ML estimates for materials that may not exist (not simulated directly)

amorphous Y–As–Te–Se (20 at.% Y, 11 at.% As, 35 at.% Te and 34 at.% Se) | ML-r²SCAN+D3 (remark: a learned potential made the glass) | formation energy -0.5 eV/atom
GeN (Fm-3m) | ML-r2SCAN meta-GGA | mean linear thermal expansion at 300 K 13 ppm/K
CaY2Se4 (Pnma) | ML-r²SCAN+rVV10 | hole mass 0.7 m_e
amorphous Si0.73Mg0.27Ox | ML-r2SCAN meta-GGA (remark: a learned potential made the glass) | predicted gap with tail states 4.4 eV
K12Mo6O23Se (P1) | ML-HSE06 hybrid DFT | predicted band gap 4.0 eV
hexagonal CdSe(0001)A with a CaCd2P2(0001) overlayer | ML-r²SCAN+rVV10 (remark: this method failed a lab check) | work of separation 0.8 J/m²
amorphous Ga–Ge–Sb–Te–Se (34 at.% Ga, 14 at.% Ge, 12 at.% Sb, 26 at.% Te and 14 at.% Se) | ML-r²SCAN+D3 (remark: a learned potential made the glass) | formation energy -0.2 eV/atom
Zn4Ga6O12(O2) (Cmc2_1), (131) face | ML-r2SCAN meta-GGA | surface energy 1.1 J/m2
Cs2Zn2O3 (C2/m) | ML-r²SCANh (remark: without LO-TO splitting) | highest zone-center phonon frequency 618 cm-1
SrLa2Ga4Pd4(100) surface (I4mm) | an ML model of the study of adsorption in HSE06+D4 (starting from r²SCAN's structures) | adsorption energy of H by HSE06+D4 -0.7 eV
BaVF4 (Cmcm) | ML-r²SCAN+U and HSE06 | electronic permittivity 2.4
strontium magnesium fluoride (SrMgF4) (C2), at T = 300 K | ML-r2SCAN meta-GGA | isotopically pure lattice thermal conductivity 1.8 W/(m K)
amorphous YTaSiOx (Y:Ta:Si = 84:10:6) | ML-r²SCAN+rVV10 (remark: a learned potential made the glass) | density 5.4 g/cm³
LaGa2(0001)/GaP(110) interface, coincidence cell 3 | ML-r²SCAN+rVV10 with HSE06 band edges (remark: this method failed a lab check) | electron barrier 1.3 eV
LiThAgAs2 (P3m1) | ML-r2SCAN meta-GGA | hole mass 0.5 m_e
IrOsO4 (I41md) | ML-r2SCAN meta-GGA | mean lattice thermal conductivity with one isotope of each element at 300 K by the Boltzmann equation in r2SCAN 65 W/(m K)
CdSe(10-10) with a PtAl2 overlayer | ML-r2SCAN meta-GGA | interface energy 0.7 J/m²
ZnGa4As4S (R3m), substitutional Ni on the Ga site, at the allowed chemical potentials that minimize its formation energy | ML-r²SCAN with HSE06 band edges (remark: further charges may be stable) | formation energy with Fermi level in mid gap 0.8 eV
In0.25Al0.75As/Al0.5Ga0.5P on GaAs(110) | ML-HSE06+SOC (remark: this method failed a lab check) | hole barrier from the first layer into the second 0.4 eV
Sm2O2S(01-11)/MgMoN2(0001) stack | ML-r²SCAN+rVV10 with HSE06 band edges (remark: 4f levels left out) | valence offset (film less substrate) -3.6 eV
Sr9Sc4Al2O18 (R-3m) | ML-HSE06 hybrid DFT | electronic permittivity 3.4
BaCo2Sb2O8 (R-3) | ML-r²SCAN+U | shear modulus 31 GPa
Cu2HgSiSe4(010) with an As(0001) overlayer | ML-r²SCAN+rVV10 (remark: this method failed a lab check) | work of separation 0.3 J/m²
BaSr2CuAgGe2S7 (Cmme) | ML-r2SCAN meta-GGA | mean electron effective mass 0.6 m_e